Predictions of a model fitted to DFT (not first-principles results).

With ML-r²SCAN, we obtain for a neutral O vacancy in C21H16N2O (space group P-1) (O-rich) a formation energy of 3.2 eV.

With ML-r²SCAN, we obtain for Ge and Si on each other's sites in ZrGeSiO6 (space group P312) (charge: 0) an energy to exchange two nearby atoms of -0.2 eV.

Calculations on GeO4Sn2 (space group P42/mbc) with ML-r²SCAN yield a shear modulus of 29 GPa.

With ML-r²SCAN+rVV10 with HSE06 band edges, we obtain for Cm ScAl3N4(010) [wurtzite (11-20)] with a C2/c Li3TaO4(001) overlayer a valence offset (film less substrate) of -1.5 eV.